# Values estimated by a neural network for possibly hypothetical materials

Q: What does ML-r2SCAN give for amorphous Al65B18Si17 oxynitride with 51% N (remark: a learned potential made the glass)?
A: The static relative permittivity is 8.

Q: What does ML-r2SCAN give for a La3In contact to 4H-SiC(0001)?
A: The interfacial energy is 1.1 J/m2.

Q: What does ML-r²SCAN+rVV10 with HSE06 band edges give for Pbcn MgTe2O5(010) on Pnma GeS(001)?
A: The valence-band edge of the film above that of the substrate is -1.3 eV.

Task: estimate the ML model of a dielectric-dependent hybrid + SOC result for the β-(Al0.125Ga0.875)2O3–β-Ga2O3 heterointerface, (001) orientation, at the in-plane lattice constant of β-In0.5Ga1.5O3 (remark: this method failed a lab check).
Answer: valence-band edge of the first layer above that of the second layer 0.0 eV